{"compound": "Ra2LaPaO6", "space_group": "Fm-3m", "method": "ML-PBE0", "remark": "without LO-TO splitting", "maximum zone-center phonon frequency (no LO-TO splitting) [cm-1]": 699}
{"compound": "PtIr2Be", "space_group": "Fm-3m", "system": "(331) surface", "method": "ML-r2SCAN", "electron work function [eV]": 5.17}
{"compound": "TaCr2/ZnTe(001) contact", "method": "ML-r2SCAN with HSE06 band edges", "remark": "this method failed a lab check", "electron Schottky barrier [eV]": 1.35}
{"compound": "ordered K2Mg0.5Zn0.5Sn", "space_group": "C2/m", "method": "ML-r2SCAN", "predicted Eg [eV]": 0.37}
{"compound": "ordered W0.5Mo0.5Se2", "space_group": "Cmm2", "system": "point defect Sn_Mo, at the defect's most favorable μ limit", "method": "ML-r2SCAN+rVV10 with HSE06 band edges", "remark": "further charges may be stable", "midgap formation energy [eV]": 2.49}
{"compound": "Zn6Si3SnGe2N12", "space_group": "P1", "method": "ML-r2SCAN", "effective hole mass [m₀]": 1.48}
{"compound": "monolayer BiOBr supported on Au(110)", "method": "ML-r2SCAN+rVV10", "Wad (unrelaxed) [J m-2]": 0.45}
{"compound": "BeGa2GeN4", "space_group": "Pmn21", "method": "ML-r2SCAN", "r2SCAN-BTE orientationally averaged lattice thermal conductivity at 300 K in the isotopically pure limit [W/mK]": 76}
{"compound": "La23Ti", "space_group": "P63/mcm", "system": "(0001) surface", "method": "ML-r2SCAN", "electron work function [eV]": 3.09}
{"compound": "amorphous Ag17S83", "method": "ML-r2SCAN+rVV10", "remark": "a learned potential made the glass", "formation energy relative to the pure elements [eV/atom]": 0.11}
{"compound": "Cu2WO6", "space_group": "Pc", "method": "ML-r2SCAN", "optical dielectric constant calculated with r2SCAN": 12.4}
{"compound": "amorphous Si68Al28B4 oxide", "method": "ML-r2SCAN+rVV10", "remark": "a learned potential made the glass", "formation energy relative to the pure elements [eV/atom]": -2.98}
{"compound": "Fm-3m MgS(100) on P4/nmm NdOBr(001)", "method": "ML-r2SCAN+rVV10 with HSE06 band edges", "remark": "4f levels left out", "valence band step from NdOBr to MgS [eV]": 1.97}
{"compound": "F-43m LiAlGe(110) on Pnma TiSi(210), lattice match 4", "method": "ML-r2SCAN+rVV10", "remark": "this method failed a lab check", "work of separation [J m-2]": 1.71}
{"compound": "Gd3ScGa4O12", "space_group": "C2/m", "method": "ML-r2SCAN", "remark": "without LO-TO splitting", "maximum zone-center phonon frequency (no LO-TO splitting) [cm-1]": 713}
{"compound": "In0.1875Ga0.8125P/Al0.0625Ga0.9375As on GaP(110)", "method": "ML-HSE06 + SOC", "remark": "this method failed a lab check", "conduction band step from In0.1875Ga0.8125P to Al0.0625Ga0.9375As [eV]": -0.10}
{"compound": "SrOsO3", "space_group": "Pnma", "system": "(121) slab", "method": "ML-r2SCAN", "E_surf [J m-2]": 1.29}
{"compound": "BaSr2AlO4F", "space_group": "I4/mcm", "system": "point defect Ni_Al", "method": "ML-r2SCAN with HSE06 band edges", "remark": "further charges may be stable", "(1+/0) thermodynamic transition level above the valence band edge [eV]": 0.81}
{"compound": "I41/a SrMoO4(001)/P-3m1 HfS2(0001) heterojunction", "method": "ML-r2SCAN+rVV10 with HSE06 band edges", "valence band step from HfS2 to SrMoO4 [eV]": -1.34}
{"compound": "crystalline Ta3TiN4/a-Al2O3 interface", "method": "ML-r2SCAN", "remark": "a learned potential made the glass; this method failed a lab check", "effective metal work function [eV]": 5.08}
{"compound": "InAs0.3125P0.6875/Hg0.3125Cd0.6875S on In0.45Ga0.55As(110)", "method": "ML-HSE06 + SOC", "remark": "this method failed a lab check", "valence band step from Hg0.3125Cd0.6875S to InAs0.3125P0.6875 [eV]": 0.85}
{"compound": "lithiowodginite (LiTa3O8)", "system": "(110) slab, from the bulk band edges", "method": "ML-HSE06", "IP [eV]": 10.27}
{"compound": "amorphous SiO2/HfO2 with an oxide layer of 75% Sc and 25% Lu", "method": "ML-r2SCAN", "remark": "a learned potential made the glass; this method failed a lab check; the HfO2 is largely crystalline", "threshold-voltage change (ΔVTH) [V]": -0.145}
{"compound": "Tb3MoB7", "space_group": "Cmcm", "method": "ML-r2SCAN", "plasma frequency [eV]": 1.45}
{"compound": "Zr2SiN4", "space_group": "P-4m2", "system": "(210) slab", "method": "an ML model of the study of adsorption in HSE06+D4 (starting from r2SCAN's structures)", "adsorption energy ΔE_H calculated with HSE06+D4 [eV]": -1.04}
{"compound": "non-crystalline Ge-Te-P (43 at.% Te and 12 at.% P, balance Ge)", "method": "ML-r2SCAN+rVV10", "remark": "a learned potential made the glass", "volumetric mass density [g/cm^3]": 5.26}
{"compound": "Ni13Ge2", "space_group": "C2/m", "system": "(310) slab", "method": "ML-r2SCAN", "electron work function [eV]": 4.86}
{"compound": "Pnma TiSi(001)/Fm-3m MgO(100) interface", "method": "ML-r2SCAN+rVV10 with HSE06 band edges", "remark": "this method failed a lab check", "electron Schottky barrier [eV]": 2.82}
{"compound": "Ni2CN", "space_group": "R-3m", "system": "(0001) slab", "method": "ML-RPBE", "H2O adsorption energy (RPBE) [eV]": -0.33}
{"compound": "monolayer MoTe2 on Ti2CCl2", "method": "ML-r2SCAN+rVV10", "Wad (unrelaxed) [J m-2]": 0.27}
{"compound": "GaAs0.6875P0.3125/In0.3125Al0.6875As0.75P0.25 on InP(001)", "method": "ML-HSE06 + SOC", "remark": "this method failed a lab check", "valence band step from In0.3125Al0.6875As0.75P0.25 to GaAs0.6875P0.3125 [eV]": 0.47}
{"compound": "Fe(110)–bixbyite-structured In2O3(110) interface", "method": "ML-r2SCAN+rVV10 with HSE06 band edges", "electron Schottky barrier [eV]": -0.45}